Estimates for ideal, clean interfaces

estimated r2SCAN+rVV10 run on Ru2Si(010) (Pnma)/Ho2O3(110) (Ia-3) stack (remark: this method failed a lab check: work of separation) finished: work of separation = 1.62 J/m²
estimated r2SCAN+rVV10 run on Pnnm PtGe2(101) on Fm-3m TbAs(100) finished: work of separation = 1.35 J/m²
estimated r2SCAN+rVV10 run on Pnma CuSbS2(001) on Pmn21 AgCu2PS4(010) finished: work of separation = 0.69 J/m²
estimated r2SCAN+rVV10 run on P-31m InSiTe3(0001) on F-43m GaN(111)A finished: work of separation = 1.27 J/m²
estimated r2SCAN+rVV10 run on Al(100) (Fm-3m)/Sr2Ru3O10(10-1) (C2/m) stack finished: work of separation = 3.93 J/m²
estimated r2SCAN+rVV10 run on PrHg(111) (Pm-3m)/RbBr(110) (Fm-3m) stack (remark: this method failed a lab check: work of separation) finished: work of separation = 0.47 J/m²
estimated r2SCAN+rVV10 run on FeAl6(100) (Cmcm)/ScPtSb(110) (F-43m) stack (remark: this method failed a lab check: work of separation) finished: work of separation = 2.25 J/m²
estimated r2SCAN+rVV10 run on TiAl3(101) (I4/mmm)/Bi2Ru2O7(111) (Fd-3m) stack finished: work of separation = 4.11 J/m²